Approximate values from a learned model for real and hypothetical materials (not simulated directly):

formula  symmetry  case  method  remark  result
Ca5Sb3 contact to InAlAs2(001)  -  -  ML-r²SCAN  -  interfacial energy γ -0.40 J/m2
AgMg(110) on GaN(11−20) (wurtzite structure)  -  -  ML-r²SCAN+rVV10 with HSE06 band edges  -  electron Schottky barrier 1.30 eV
(0001) Mo2Ni3P surface  P63/mmc, hexagonal  -  ML-r²SCAN  -  surface energy 2.45 J/m2
(100) KLi3O4Si surface  P-1, triclinic  from the bulk band edges  ML-r²SCAN  -  E_vac − E_VBM 4.62 eV
Ca3O6W  P21/c, monoclinic  interstitial O  ML-r²SCAN with HSE06 band edges  further charges may be stable  (+/0) defect level above the top of the valence band 1.45 eV
KSb0.25Nb0.75O3/Ba0.5Sr0.5Hf0.25Ti0.75O3 heterostructure (substrate: BaSnO3(001))  -  -  an ML model of a dielectric-dependent hybrid + SOC  this method failed a lab check  barrier height for electrons going from the first layer to the second layer 0.56 eV
ZrSi contact to AlN(0001)  -  -  ML-r²SCAN  -  interfacial energy γ 2.27 J/m2
KNaMg2C4O10F2  C2/m  -  ML-GGA-PBEsol  -  electronic contribution to the dielectric constant 2.32
Pt7Ru4SrTi4  P2/m, monoclinic  -  ML-r²SCAN  -  G 84 GPa
Mo(110) on Ca-ended CaTiO3(010) (orthorhombic perovskite structure)  -  -  ML-r²SCAN+rVV10  this method failed a lab check  ideal work of separation (W_sep) 1.34 J/m2
Li3OsAl4  I4/mmm  (116) surface  ML-r²SCAN  -  surface energy 1.17 J/m2
Ni3RuGe4  Pm  -  ML-r²SCAN  -  intrinsic resistivity at 300 K 27.7 μΩ·cm
tetragonal Hf3Te2(001) on tetragonal Cu2ZnSiTe4(110)  -  -  ML-r²SCAN+rVV10  this method failed a lab check  separation work 0.28 J/m2
cubic SiC2N4(110) on hexagonal Zr(0001), fit 4  -  -  ML-r²SCAN+rVV10  this method failed a lab check  separation work 2.22 J/m2
BInMgO4 warwickite  -  -  ML-r²SCAN  -  formation energy per atom -2.49 eV atom⁻¹
amorphous MgO/Al2O3-doped ZrO2 (9.2 mol% MgO and 2.6 mol% Al2O3)  -  -  ML-r²SCAN+rVV10  a learned potential made the glass  density ρ 5.27 g cm⁻³
BaBr6Na4  Cmcm, orthorhombic  at 300 K  ML-r²SCAN+rVV10  -  monoisotopic lattice thermal conductivity 0.70 W/(m·K)
As5DyRh  P4/mmm, tetragonal  -  ML-r²SCAN  -  intrinsic resistivity at 300 K 55 μΩ·cm
Ge3P28S39Sn  R-3, rhombohedral  -  an ML model of an optimally tuned hybrid with spin-orbit coupling  -  predicted band gap 2.99 eV
Au2PtSb6  P-31m, trigonal  neutral missing Sb atom, Sb-rich  ML-r²SCAN  -  E_form 1.33 eV
Cs2NaCrH6  Fm-3m  -  ML-HSE  -  predicted band gap 4.63 eV
amorphous Si81Pd19 oxynitride with 66% N  -  -  ML-r²SCAN+rVV10  a learned potential made the glass  density ρ 3.53 g cm⁻³
a-Tb0.5Si0.5O1.5N0.17/Si heterojunction  -  -  ML-r²SCAN with hybrid band edges  a learned potential made the glass; this method failed a lab check; 4f levels left out  barrier height for electrons going from the semiconductor to the insulator 2.07 eV
Ga0.8125Al0.1875As/Al0.5In0.5As heterostructure (substrate: GaAs(001))  -  -  ML-HSE06 + SOC  this method failed a lab check  barrier height for holes going from the first layer to the second layer 0.01 eV